Estimated by a model fitted to DFT

compound  functional  remark  work of separation W$_{sep}$ [J/m²]
hexagonal Ti$_{3}$AlC$_{2}$(0001) grown on orthorhombic Sr$_{2}$Si(100)  estimated r²SCAN+rVV10  this method failed a lab check: work of separation  1.84
Fm-3m Pd(100) on Cmcm ScGe(001)  estimated r²SCAN+rVV10  -  3.93
Pm-3m CuAu3(110) on Fm-3m YSe(100)  estimated r²SCAN+rVV10  -  2.06
cubic ThGe(100) grown on cubic TmMg(100)  estimated r²SCAN+rVV10  -  2.16
hexagonal Ru$_{7}$B$_{3}$(10$\bar{1}$0) grown on trigonal BeF$_{2}$(10$\bar{1}$0)  estimated r²SCAN+rVV10  this method failed a lab check: work of separation  0.94
cubic TiCoSb(110) grown on tetragonal CuInSe$_{2}$(101)  estimated r²SCAN+rVV10  -  1.44
cubic ZrRh$_{3}$(100) grown on cubic TiIr$_{3}$(100)  estimated r²SCAN+rVV10  -  6.74
cubic TaRuSb(110) grown on orthorhombic MoO$_{3}$(100)  estimated r²SCAN+rVV10  -  2.03
hexagonal Ta$_{2}$GaC(0001) grown on cubic YMg(110)  estimated r²SCAN+rVV10  -  3.36
monoclinic Gd$_{3}$BiO$_{3}$(100) grown on cubic KMgH$_{3}$(110)  estimated r²SCAN+rVV10  -  1.22
hexagonal NbAu$_{2}$(10$\bar{1}$0) grown on cubic Au(100)  estimated r²SCAN+rVV10  -  3.91
trigonal Ta$_{2}$N(0001) grown on tetragonal CuInTe$_{2}$(110)  estimated r²SCAN+rVV10  this method failed a lab check: work of separation  2.58
cubic Fe(110) grown on cubic C(110)  estimated r²SCAN+rVV10  this method failed a lab check: work of separation  5.13
cubic Al(111) grown on monoclinic ZrSe$_{3}$(001)  estimated r²SCAN+rVV10  this method failed a lab check: work of separation  0.72
cubic V(110) grown on trigonal SrZn$_{2}$As$_{2}$(0001)  estimated r²SCAN+rVV10  this method failed a lab check: work of separation  2.52
tetragonal RuO$_{2}$(110) grown on tetragonal BaSe$_{3}$(100)  estimated r²SCAN+rVV10  this method failed a lab check: work of separation  0.92